# Predictions of a model fitted to DFT for real and hypothetical materials (not first-principles results)

Calculations on monoclinic Si(NH3)2F4 (P21/c, no. 14) with ML-r2SCAN+SOC yield a spin-splitting coefficient α for conduction electrons of 0.0000 eV Å.
Calculations on monoclinic CsRbCdBr4 (P21/m, no. 11) with ML-r2SCAN+SOC yield a spin-splitting coefficient α for conduction electrons of 0.0000 eV Å.
With ML-r2SCAN+SOC, we obtain for monoclinic SrTi(PO4)2 (Pc, no. 7) a spin-splitting coefficient α for conduction electrons of 0.0600 eV Å.
Calculations on monoclinic TlAg2BiF8 (C2/c, no. 15) with ML-r2SCAN+SOC yield a spin-splitting coefficient α for conduction electrons of 0.0000 eV Å.
With ML-r2SCAN+SOC, we obtain for orthorhombic Mg2BN2H (Pnma, no. 62) a spin-splitting coefficient α for conduction electrons of 0.0000 eV Å.
Calculations on orthorhombic ordered Cs0.2K0.8Br (Immm, no. 71) with ML-r2SCAN+SOC yield a spin-splitting coefficient α for conduction electrons of 0.0000 eV Å.
With ML-r2SCAN+SOC, we obtain for Ca12Lu6Ge8O19 (P21/c) a spin-splitting coefficient α for conduction electrons of 0.0000 eV Å.
With ML-r2SCAN+SOC, we obtain for Rb2LuRh3F12 (R-3m) a spin-splitting coefficient α for conduction electrons of 0.0000 eV Å.
With ML-r2SCAN+SOC, we obtain for La2HfN2Te2 (I4/mmm) a spin-splitting coefficient α for conduction electrons of 0.0000 eV Å.
Calculations on triclinic Ba8SbAs3F4 (P-1, no. 2) with ML-r2SCAN+SOC yield a spin-splitting coefficient α for conduction electrons of 0.0000 eV Å.
With ML-r2SCAN+SOC, we obtain for Fr2Pd3Se4 (Fmmm) a spin-splitting coefficient α for conduction electrons of 0.0000 eV Å.
With ML-r2SCAN+SOC, we obtain for C2H4Ba2F2O6S2 (P21/c) a spin-splitting coefficient α for conduction electrons of 0.0000 eV Å.